Calculated results with some random noise added

| Compound | Symmetry | System | Theory | Remark | Result |
|---|---|---|---|---|---|
| HfZrO₄ (hafnium zirconate) | #7 | interstitial H atom (Hᵢ), ordered alloy phase | approximate HSE06 hybrid DFT | - | transition level (+/-) below Ec 1.55 eV |
| HfO2 | Pca21 | Mg on Hf's site next to Mg on Hf's site | approximate HSE06 hybrid DFT | the host may rearrange around Mg_Hf–Mg_Hf(0) | transition level (0/2-) below Ec 4.4 eV |
| alpha-Al2O3 | R-3c | La on Al's site next to a vacancy of O | approximate HSE06 hybrid DFT | - | double acceptor level (-/2-) below Ec 0.32 eV |